Estimates from a network trained on simulations for known or invented materials:

| crystal | symmetry | system | theory | remark | result |
|---|---|---|---|---|---|
| RhHg3 | #65 | neutral V_Hg, at the Hg-rich extreme | ML-r2SCAN | - | formation energy 0.5 eV |
| Si0.54B0.26P0.2 glass | - | - | ML-r2SCAN | a learned potential made the glass | density 3.8 g/cm³ |
| (112)-oriented RaSr2GaO4F surface | #140 | from the bulk band edges | ML-r2SCAN | - | ionization potential 4.0 eV |
| GaAs0.8125P0.1875/In0.8125Ga0.1875P on GaAs(110) | - | - | ML-HSE06 + SOC | this method failed a lab check | electron barrier from the first layer into the second -0.1 eV |
| BaO | F-43m | (110) surface, from the bulk band edges | ML-HSE06 | - | ionization potential 3.7 eV |
| CdSe | I4/m | - | ML-r2SCAN+rVV10 | - | shear modulus 8 GPa |
| amorphous Ta58Ga29In13 oxide | - | - | ML-r2SCAN+rVV10 | a learned potential made the glass | formation energy -2.7 eV/atom |
| K2GeO3 | #36 | - | ML-r2SCAN, quasi-harmonic to first order | - | mean linear thermal expansion at 300 K by r2SCAN 20 10⁻⁶/K |
| Mg2GeS4 | #62 | Mn_Mg | ML-r2SCAN with HSE06 band edges | further charges may be stable | transition level above valence band (0/-1) 3.5 eV |
| Al2Te3 | #156 | temperature: 300 | ML-r2SCAN+rVV10 | - | mean lattice thermal conductivity with one isotope of each element at 300 K by the Boltzmann equation in r2SCAN 6 W/(m K) |
| PtTe2 on InAlAs2(110) | - | - | ML-r2SCAN with HSE06 band edges | this method failed a lab check | electron barrier 0.7 eV |
| Bi10Lu3Sc3O24 | #2 | - | ML-r2SCAN | - | shear modulus 44 GPa |
| crystalline MoTiC2 gate on amorphous ZrO2 | - | - | ML-r2SCAN | a learned potential made the glass; this method failed a lab check | effective work function 4.2 eV |
| Ta3Au4Cd3 | #64 | - | ML-r2SCAN | - | plasma frequency 4.1 eV |
| La5Y3Mg3In3Pd4 | #156 | - | ML-r2SCAN, quasi-harmonic to first order | - | mean linear thermal expansion at 300 K by r2SCAN 12 10⁻⁶/K |
| KCa3Ti2Nb2O12 | Im-3 | - | ML-HSE06 | - | estimated band gap 0.0 eV |
| YAg3Se3 | #139 | - | ML-HSE06 | - | electronic permittivity 8 |
| AlV6FeB12 | P1 | - | ML-r2SCAN, quasi-harmonic to first order | - | mean linear thermal expansion at 300 K by r2SCAN 6 10⁻⁶/K |
| KTaO3/AgTa0.25Sb0.75O3 heterostructure on a (001) La0.5Bi0.5LuO3 substrate | - | - | an ML model of a dielectric-dependent hybrid + SOC | this method failed a lab check | electron barrier from the first layer into the second -1.3 eV |
| CdW gate on amorphous Al2O3 | - | - | ML-r2SCAN | a learned potential made the glass; this method failed a lab check | effective work function 3.9 eV |
| (110)-oriented MnGeI4 surface | #65 | - | ML-r2SCAN | - | surface energy 0.1 J/m2 |
| Al0.1875Ga0.8125N/In0.0625Al0.625Ga0.3125N on AlN(0001) | - | - | ML-HSE06 + SOC | this method failed a lab check | hole barrier from the first layer into the second 0.2 eV |
| SnO(001)/PoO2(110) heterointerface | - | - | ML-r2SCAN+rVV10 with HSE06 band edges | - | valence offset (film less substrate) 1.6 eV |
| (100)-oriented YMg11Ni surface | #12 | - | ML-r2SCAN | - | surface energy 0.9 J/m2 |